Estimates for ideal, clean interfaces

| compound | method | remark | ideal work of separation [J/m2] |
|---|---|---|---|
| titanium disilicide (010) [Fddd] with a BaMoO3(100) overlayer | estimated r2SCAN+rVV10 | - | 2.44 |
| InGaO3(10-12) with a boron phosphide (110) overlayer | estimated r2SCAN+rVV10 | - | 2.54 |
| Fm-3m NiSi2(111) on Im-3m V(110) | estimated r2SCAN+rVV10 | - | 3.91 |
| iridium triarsenide (100) with a Ba2Nb5O9(001) overlayer | estimated r2SCAN+rVV10 | this method failed a lab check: work of separation | 1.35 |
| lithium hydride (100) with a tetragonal barium titanate (100) overlayer | estimated r2SCAN+rVV10 | - | 1.56 |
| SrGa4O7(100) with a tantalum diantimonide (20-1) overlayer | estimated r2SCAN+rVV10 | this method failed a lab check: work of separation | 1.07 |
| I4/m Nb4N5(001) on P4/mbm YB4(001) | estimated r2SCAN+rVV10 | - | 3.4 |
| iron diphosphide (010) with a silver indium oxide (01-12) overlayer | estimated r2SCAN+rVV10 | - | 1.59 |
| CaGeN2(001) with a body-centered cubic tungsten(111) overlayer | estimated r2SCAN+rVV10 | this method failed a lab check: work of separation | 3.54 |
| PtSn2(111) with a nickel subsulfide (21-31) overlayer | estimated r2SCAN+rVV10 | - | 0.85 |
| Fm-3m PbS(111) on P4/nmm SrHBr(001) | estimated r2SCAN+rVV10 | - | 0.19 |
| indium arsenide (100) with a TiGa3(001) overlayer | estimated r2SCAN+rVV10 | this method failed a lab check: work of separation | 2.12 |
| HoRh(110) with a vanadium aluminum carbide (0001) overlayer | estimated r2SCAN+rVV10 | - | 3.75 |
| cubic zinc sulfide (110) with a tantalum monoboride (010) overlayer | estimated r2SCAN+rVV10 | this method failed a lab check: work of separation | 2.55 |
| niobium phosphide (101) with a titanium monosilicide (001) overlayer | estimated r2SCAN+rVV10 | - | 2.83 |
| platinum(II) sulfide (101) with a TiIr3(100) overlayer | estimated r2SCAN+rVV10 | this method failed a lab check: work of separation | 3.27 |
| sodium chloride (100) with a SmRh(110) overlayer | estimated r2SCAN+rVV10 | this method failed a lab check: work of separation | 0.53 |
| vanadium monoboride (010) with a chromium(100) overlayer | estimated r2SCAN+rVV10 | - | 6.68 |
| Fddd Sc2S3(001) on P21/c La2SiO5(100) | estimated r2SCAN+rVV10 | - | 0.94 |
| Co2FeAl(110) with a LiTl(110) overlayer | estimated r2SCAN+rVV10 | - | 2.01 |
| Ba2ZnAs2(110) with a neodymium oxysulfide (0001) overlayer | estimated r2SCAN+rVV10 | - | 0.44 |
| I4/mmm HfH2(101) on R-3m PdCoO2(01-15) | estimated r2SCAN+rVV10 | - | 3.27 |
| zirconium dodecaboride (100) with a LaCuO3(11-20) overlayer | estimated r2SCAN+rVV10 | - | 3.75 |
| SrTl(110) with a calcium(111) overlayer | estimated r2SCAN+rVV10 | - | 1.1 |